Every entry in this file is a machine-learned estimate of what the listed functional would return, not a calculated or measured result. Some random noise has been added.

The interstitial trapping energy that surrogate HSE06 assigns to the Mn interstitial trapped by a vacant site bordered by four Sb in substitutional positions in Si (remark: all defects neutral) is 1.4 eV.
Next is the V2B3/Si(001) heterointerface hosting an interstitial B atom (remark: an idealized interface), where surrogate r2SCAN puts the segregation energy (dopant energy at the best interface site minus that inside the semiconductor) at -3.93 eV.
For a system consisting of one N atom in place of a host Ge atom at the boundary between Ge(001) and a film of Os (hcp) (remark: an idealized interface), the surrogate r2SCAN segregation energy (negative when the best interface site is more stable than a site inside the semiconductor) is -2.13 eV.
What does surrogate HSE06 give for the binding energy (drop in energy from two distant neutral defects to one neutral pair) of one Bi atom in place of a host As atom next to the Cl_As substitutional defect in zinc-blende GaAs? 0.35 eV.
For an interstitial Zn atom in the first coordination shell of one W atom in an interstitial position in ZnTe (F-43m) (remark: all defects neutral), the defect-pair binding energy at the surrogate HSE06 level of theory is 1.2 eV.
Our surrogate HSE06 estimate of the defect-pair binding energy (all species neutral, positive for attraction) for a pair of adjacent defects in germanium comprising F substituting for Ge and an interstitial Mo atom is about 2.2 eV.
If surrogate r2SCAN is used for the Cl_i defect located at the SiGe(110)/Mo boundary (remark: an idealized interface), the resulting segregation energy is -3.60 eV.
The surrogate r2SCAN functional places the relaxed work of separation (impurity left on the energetically preferred surface) for the Ru(0001)/SrF2(111) (fluorite structure) interface after the addition of Mn at 12.2 atoms per nm² (remark: not checked against measurements) at 0.75 J/m2.
Q: What is the surrogate r2SCAN+rVV10 relaxed work of adhesion for the interface between Pt(001) and delafossite-type PtCoO2(11-20) containing H impurities at 5.8e14 cm⁻² (remark: this method has passed no lab check, and failed one on pairs that react)? A: 2.36 J/m².
In surrogate HSE06, the pairwise binding energy associated with a single Ge vacancy next to substitutional Cd on the Si site in SiGe, ordered as zinc blende (the real alloy is random) (remark: all defects neutral) is about 1.9 eV.
[surrogate HSE06] The pairing energy (isolated neutral defects minus neutral pair, positive if bound) for a complex of Au occupying one La site and Mo at an interstitial site at nearest-neighbour separation in La2O3 is 5.6 eV.
Evaluating the trap binding energy (last interstitial only, all species neutral, positive if trapped) for the Pt interstitial bound to the vacancy-centred SV cluster in Ge (Fd-3m) with surrogate HSE06 gives 3.4 eV.
Applied to the SnBi3V complex in germanium, surrogate HSE06 gives the overall cluster binding energy (all species neutral, positive when more stable than the fully separated parts) as 4.75 eV.
For reference, the surrogate HSE06 pair stabilization energy (energy saved by combining two neutral defects into a neutral complex) for Cd substituting for Si and the Ta-on-Si substitution side by side in Si is 1.1 eV.
Density functional theory with surrogate r2SCAN+rVV10 puts the interfacial work of separation (both surfaces relaxed, impurity retained by the one that binds it more strongly) for the Cu(111)/rock salt-type CaO(001) junction incorporating 11.3 atoms of Cl per square nanometre (remark: this method failed a lab check: a work of adhesion's change between two substrates) at about 0.65 J/m².
With the surrogate HSE06 functional, the total neutral-cluster binding energy for a single Sb3InV defect in Ge works out to about 5.6 eV.
